Estimates, from a fitted model

For each compound: ML-estimated band-gap energy [electronvolts]; ML-estimated linear expansion coefficient [10⁻⁶/K]; ML-estimated volume per atom [Å³]; ML-estimated bulk modulus B [GPa]
SrLiTlS3 is 2.2 16.7 23.6 38
Eu2MnGe2Se1.8S4.2O is 2.3 9.6 23.8 47
Sc2In3AsPbS7 is 1.5 11.9 22.4 55
F0.2P0.8RuS is 1.4 8.4 15.25 150
ordered SnS0.5Te0.5 is 0.65 16.1 28.0 35
Zn0.3Cd0.7Te (F-43m) is 1.7 6.5 31.6 44
FeBi2S4 is 0.65 13.0 23.1 40
LiMoO0.3S1.7 is 1.1 14.8 14.71 90
CsLa2Ag3Se5 is 1.9 16.3 27.7 40
FeSb2Se is 0.32 13.0 22.0 64
Cs4SrI6 is 5.4 41.9 50.5 11
CeTeF is 1.7 15.5 23.5 69
Cs2AgBi0.51Sb0.49Br6 is 2.1 25.8 36.0 23
VAuSe2 is 0.35 14.6 18.92 73
KPdSnAsSe7 is 1.4 19.2 27.2 21
CaLaF5 is 9.2 15.9 13.68 80